- Al2MgTe4 (space group Pnma, #62), vacant aluminum site (Va_Al), in the growth that favours it most: ML-r2SCAN with HSE06 band edges (remark: further charges may be stable) defect formation energy E^f for a mid-gap Fermi level 1.24 eV
- Sn3Co2S3 (space group R-3, #148), interstitial hydrogen atom (H_i), in the growth that favours it most: ML-r2SCAN with HSE06 band edges (remark: further charges may be stable) defect formation energy E^f for a mid-gap Fermi level 1.38 eV
- AgHgInTe3 (space group Cm), Er on In's site, in the growth that favours it most: ML-r2SCAN+rVV10 with HSE06 band edges (remark: further charges may be stable) defect formation energy E^f for a mid-gap Fermi level 1.20 eV
- LiCuO (space group I4/mmm), Mn on Li's site, in the growth that favours it most: ML-r2SCAN with HSE06 band edges (remark: further charges may be stable) defect formation energy E^f for a mid-gap Fermi level 3.03 eV
- Sr3B2N4 (space group Fd-3m), Na on Sr's site: an ML model of the study of a defect (r2SCAN, against HSE06's band edges, with one trapped carrier's self-interaction removed) (remark: further charges may be stable) formation energy of the defect with the Fermi level at mid-gap, under growth conditions that favour it 1.36 eV
- HfO2 (space group P42/mnm), B on Hf's site: an ML model of the study of a defect (r2SCAN+rVV10, against HSE06's band edges) (remark: further charges may be stable) formation energy of the defect with the Fermi level at mid-gap, under growth conditions that favour it 1.85 eV
- monoclinic Ga2CaO4, cobalt on the calcium site (Co_Ca), in the growth that favours it most: ML-r2SCAN with HSE06 band edges (remark: further charges may be stable) defect formation energy E^f for a mid-gap Fermi level 0.84 eV
- InScTe3 (space group P-31m, #162), interstitial hydrogen atom (H_i), in the growth that favours it most: ML-r2SCAN+rVV10 with HSE06 band edges (remark: further charges may be stable) defect formation energy E^f for a mid-gap Fermi level 1.59 eV